Machine-learning estimates, not calculations

HfZrO4 (space group Pc), Ga on Zr's site next to Se on O's site, an ordered alloy / ML-predicted HSE06 hybrid DFT (remark: shallow levels aren't counted) / E_CBM - E(+7/+5): 4.91 eV
zinc blende Si0.5Ge0.5, F_{i}-O_{i} pair, ordered arrangement of the alloy atoms / estimated HSE06 hybrid DFT (remark: shallow levels aren't counted) / E_CBM - E(+1/-1): 0.71 eV
diamond-cubic Ge, Ba_{Ge}-Li_{i} pair / estimated HSE06 hybrid DFT (remark: shallow levels aren't counted) / E_CBM - E(0/-1): 0.33 eV
HfO2 (space group Pca2_1), Mo_{Hf}-Si_{Hf} pair / ML-predicted HSE06 hybrid DFT (remark: shallow levels aren't counted) / E_CBM - E(+4/+3): 5.95 eV
monoclinic ZrO2 (space group P2_1/c), W_{Zr}-Co_{i} pair / ML-estimated HSE06 hybrid DFT (remark: shallow levels aren't counted) / E_CBM - E(+1/0): 1.3 eV
sapphire (Al2O3), Mg_{Al}-Na_{Al} pair / surrogate HSE06 hybrid DFT (remark: shallow levels aren't counted) / E_CBM - E(0/-1): 7.01 eV
4H-SiC, Cl_{Si}-F_{C} pair / estimated HSE06 hybrid DFT (remark: shallow levels aren't counted) / E_CBM - E(-1/-2): 0.04 eV
β-Si3N4, Se_{N}-Zn_{Si} pair / ML-HSE06 hybrid DFT (remark: shallow levels aren't counted) / E_CBM - E(+1/0): 5.31 eV